# Neural-network predictions (not first-principles results)

Q: What does ML-r²SCAN give for monoclinic Ti6CN5 (C2/m)?
A: The electron-phonon resistivity at 300 K is 18.8 μΩ-cm.

Task: estimate the ML-PBEsol result for Mg3GeN (C2/c).
Answer: electron-phonon resistivity at 300 K 33.9 μΩ-cm

Q: What does ML-r²SCAN give for tetragonal BaMgGe3 (I4mm)?
A: The electron-phonon resistivity at 300 K is 27.1 μΩ-cm.

Q: What does ML-r²SCAN give for monoclinic FePd6Zn5 (C2/m)?
A: The electron-phonon resistivity at 300 K is 11.6 μΩ-cm.